These calculated values have been blurred a little, so none is exact.

Next is Ge4As2Te7(0001) [R-3m] on a SrF2(111) [Fm-3m] substrate, where approximate r²SCAN+rVV10 with HSE06 band edges puts the valence band offset (Ge4As2Te7 relative to SrF2) at 4.53 eV.
The valence band offset (BaAu2P4 relative to ZnAl2Se4) that approximate r²SCAN+rVV10 with HSE06 band edges assigns to BaAu2P4(001) [Fddd] on a ZnAl2Se4(100) [I-4] substrate is 0.8 eV.
The valence band offset (CdS relative to GaAs) obtained with approximate r²SCAN+rVV10 with HSE06 band edges for CdS(110) [F-43m] on a GaAs(110) [F-43m] substrate is -1.37 eV.
The valence band offset (YF3 relative to BiO2) that approximate r²SCAN+rVV10 with HSE06 band edges assigns to YF3(101) [Pnma] on a BiO2(111) [C2/c] substrate is about -3.04 eV.
Q: What is the approximate r²SCAN+rVV10 with HSE06 band edges valence band offset (ZnO relative to BAs) for ZnO(0001)A [P63mc] on a BAs(111)B [F-43m] substrate? A: -1.41 eV.
Next is CaCN2(01-12) [R-3m] on a RbHoS2(0001) [R-3m] substrate (remark: 4f levels left out), where approximate r²SCAN+rVV10 with HSE06 band edges puts the valence band offset (CaCN2 relative to RbHoS2) at about -2.7 eV.
The predicted valence band offset (ErNiSb relative to LaOF) for ErNiSb(100) [F-43m] on a LaOF(001) [P4/nmm] substrate (remark: 4f levels left out), using approximate r²SCAN+rVV10 with HSE06 band edges, is about 4.2 eV.
